Estimates for ideal, clean interfaces

{"formula": "hexagonal Ho (10-10)/orthorhombic Y3Ge5 (001) interface", "xc": "ML-r2SCAN+rVV10", "ideal work of separation (W_sep) [J/m2]": 2.61}